According to ML-r²SCAN, a-SiO2/a-HfO2 (V oxide layer) (remark: a learned potential made the glass; this method failed a lab check; the HfO2 is largely crystalline) has a threshold voltage shift of -0.233 V.
At the ML-r²SCAN level, NaSr7Cu4Au8 in C2/m, monoclinic shows an ω_p of 3.43 eV.
According to ML-HSE06, CaCuW2O8 in P-1, triclinic has a high-frequency dielectric constant ε_∞ of 4.06.
At the ML-GGA-PBEsol level, VIn4Co2Ge24Mo12 in Amm2, orthorhombic shows an electrical resistivity at 300 K of 103 micro-ohm cm.
At the ML-r²SCAN+D3 level, amorphous Sb22Ge2Te76 (remark: a learned potential made the glass) shows a predicted band gap excluding tail states of 0.85 eV.
According to ML-r²SCAN+rVV10 with HSE06 band edges, the cubic AlP(100)/trigonal GeO2(10-10) interface has a hole barrier from the film into the substrate of 2.82 eV.
According to ML-HSE06, Pb3O2 in R-3c, rhombohedral has a predicted band gap of 0.00 eV.
According to ML-r²SCAN, a (01-17)-oriented KCe2Hf8Te12Se surface in P-3m1, trigonal has a surface energy σ of 0.49 J/m2.
At the ML-r²SCAN+rVV10 level, Cs2HgSnSe4 in P42/mcm shows a m_e* of 0.39 m0.
According to ML-r²SCAN+rVV10 with HSE06 band edges, the Hf(0001)/single-layer PtS2 junction (remark: this method failed a lab check) has a φ_Bn of 1.85 eV.
According to ML-r²SCAN, amorphous barium lanthanum germanium oxide (La/(Ba+La+Ge) = 0.31, Ge/(Ba+La+Ge) = 0.16) (remark: a learned potential made the glass) has a dielectric constant κ (static) of 17.9.
According to ML-r²SCAN, the (11-20) surface of LaYSc2In4 in R-3m has a surface energy σ of 0.91 J/m2.